# Machine-learning estimates for real and hypothetical materials

Crystal & Space group & Functional & Result \\
\hline
HgPd3Zr2 & P4mm & ML-r2SCAN meta-GGA & predicted energy gap 0.00 eV \\
AlS(001) slab & Imm2 & ML-r2SCAN meta-GGA & E_ad of O using r²SCAN 1.45 eV \\